Estimates, from a fitted model

ML-estimated band gap [electron-volts]
Cs4MnI6: 4.1
Ag3 O5 Rb1 Y2: 3.1
ordered Ga0.5Al1.5Se3: 2.9
GeIn6Se10: 1.6
Cl1 S1 Y1: 3.8
CsH3Se1.99S0.01O6: 4.8
Cc Na2As2SnS6: 2.0
Cs2Zn(SnS3)2: 2.9